Output of a DFT surrogate for possibly hypothetical materials:

When the junction between Ga₀.₂₅In₀.₇₅As and GaP₀.₁₂₅As₀.₈₇₅ on InP(001) is calculated with ML-HSE06 + SOC (remark: this method failed a lab check), the Ec(second layer) - Ec(first layer) is 0.4 eV. When the junction between In₀.₂₅Al₀.₄₃₇₅Ga₀.₃₁₂₅As₀.₅P₀.₅ and Al₀.₅Ga₀.₅As₀.₆₈₇₅Sb₀.₃₁₂₅ on GaAs(110) is calculated with ML-HSE06 + SOC (remark: this method failed a lab check), the Ec(second layer) - Ec(first layer) is 0.0 eV. When the junction between Ga₀.₅In₀.₅As and Ga₀.₃₁₂₅Al₀.₆₈₇₅As on GaSb(001) is calculated with ML-HSE06 + SOC (remark: this method failed a lab check), the Ec(second layer) - Ec(first layer) is 0.7 eV. We ran ML-HSE06 + SOC on the junction between Ge and Cd₀.₄₃₇₅Mg₀.₅₆₂₅S₀.₈₇₅Te₀.₁₂₅ on Si₀.₇₅Ge₀.₂₅(001) (remark: this method failed a lab check) and found that its Ec(second layer) - Ec(first layer) is -0.2 eV. We ran ML-HSE06 + SOC on the junction between Si and Si on Ge(110) (remark: this method failed a lab check) and found that its Ec(second layer) - Ec(first layer) is 0.0 eV. We ran ML-HSE06 + SOC on the junction between Ge and In₀.₀₆₂₅Al₀.₇₅Ga₀.₁₈₇₅As on GaAs(001) (remark: this method failed a lab check) and found that its Ec(second layer) - Ec(first layer) is 0.1 eV. We ran ML-HSE06 + SOC on the junction between GaAs and Al₀.₂₅In₀.₇₅P on GaAs(110) (remark: this method failed a lab check) and found that its Ec(second layer) - Ec(first layer) is 0.2 eV. We ran ML-HSE06 + SOC on the junction between Ga₀.₁₂₅In₀.₈₇₅P and CdS on GaAs(001) (remark: this method failed a lab check) and found that its Ec(second layer) - Ec(first layer) is -0.4 eV. We ran ML-HSE06 + SOC on the junction between In₀.₇₅Al₀.₁₈₇₅Ga₀.₀₆₂₅P and AlSb on GaSb(001) (remark: this method failed a lab check) and found that its Ec(second layer) - Ec(first layer) is 0.8 eV. When In0.3125Al0.6875P/In0.125Al0.4375Ga0.4375As on In0.3125Al0.6875P(001) is calculated with ML-HSE06 + SOC (remark: this method failed a lab check), the Ec(second layer) - Ec(first layer) is 0.3 eV. We ran ML-HSE06 + SOC on In0.25Al0.375Ga0.375As/InP on In0.5625Al0.4375P(001) (remark: this method failed a lab check) and found that its Ec(second layer) - Ec(first layer) is -0.3 eV. We ran ML-HSE06 + SOC on In0.125Al0.875As0.0625Sb0.9375/InAs on GaSb(001) (remark: this method failed a lab check) and found that its Ec(second layer) - Ec(first layer) is -1.4 eV. When the junction between AlP₀.₆₂₅As₀.₃₇₅ and GaSb₀.₅As₀.₅ on GaP(001) is calculated with ML-HSE06 + SOC (remark: this method failed a lab check), the Ec(second layer) - Ec(first layer) is 0.3 eV. We ran ML-HSE06 + SOC on the junction between Cd₀.₁₈₇₅Zn₀.₈₁₂₅S and Al₀.₉₃₇₅Ga₀.₀₆₂₅As₀.₆₂₅P₀.₃₇₅ on ZnS₀.₅Se₀.₅(110) (remark: this method failed a lab check) and found that its Ec(second layer) - Ec(first layer) is -0.1 eV. We ran ML-HSE06 + SOC on the junction between Ga₀.₆₈₇₅In₀.₃₁₂₅P and AlP₀.₈₇₅As₀.₁₂₅ on GaAs(001) (remark: this method failed a lab check) and found that its Ec(second layer) - Ec(first layer) is -0.5 eV. We ran ML-HSE06 + SOC on the junction between In₀.₆₂₅Al₀.₃₇₅As₀.₉₃₇₅P₀.₀₆₂₅ and AlSb₀.₆₈₇₅As₀.₃₁₂₅ on AlAs₀.₄₃₇₅Sb₀.₅₆₂₅(001) (remark: this method failed a lab check) and found that its Ec(second layer) - Ec(first layer) is 0.6 eV. When the junction between Ga₀.₈₁₂₅In₀.₁₈₇₅As and In₀.₁₂₅Ga₀.₈₇₅As₀.₅P₀.₅ on AlP(001) is calculated with ML-HSE06 + SOC (remark: this method failed a lab check), the Ec(second layer) - Ec(first layer) is 0.3 eV. We ran ML-HSE06 + SOC on the junction between Al₀.₆₈₇₅In₀.₃₁₂₅N and In₀.₀₆₂₅Al₀.₆₂₅Ga₀.₃₁₂₅N on GaN(10−10) (remark: this method failed a lab check) and found that its Ec(second layer) - Ec(first layer) is 0.6 eV. We ran ML-HSE06 + SOC on AlAs0.625Sb0.375/In0.125Ga0.875As0.9375P0.0625 on AlP0.75Sb0.25(001) (remark: this method failed a lab check) and found that its Ec(second layer) - Ec(first layer) is -0.1 eV. When the junction between Al₀.₃₁₂₅Ga₀.₆₈₇₅As₀.₅P₀.₅ and GaP₀.₈₇₅As₀.₁₂₅ on GaAs(110) is calculated with ML-HSE06 + SOC (remark: this method failed a lab check), the Ec(second layer) - Ec(first layer) is -0.1 eV. When the junction between Ge₀.₆₈₇₅Si₀.₃₁₂₅ and Ge₀.₅Si₀.₅ on Si₀.₂₅Ge₀.₇₅(001) is calculated with ML-HSE06 + SOC (remark: this method failed a lab check), the Ec(second layer) - Ec(first layer) is -0.2 eV. We ran ML-HSE06 + SOC on InAs/Ga0.0625Al0.9375As on InAs0.75P0.25(001) (remark: this method failed a lab check) and found that its Ec(second layer) - Ec(first layer) is 0.8 eV. When InP0.25Sb0.75/Al0.5625Ga0.4375Sb on AlSb(001) is calculated with ML-HSE06 + SOC (remark: this method failed a lab check), the Ec(second layer) - Ec(first layer) is 0.8 eV. When AlP/In0.375Ga0.625As on InP(001) is calculated with ML-HSE06 + SOC (remark: this method failed a lab check), the Ec(second layer) - Ec(first layer) is -0.2 eV.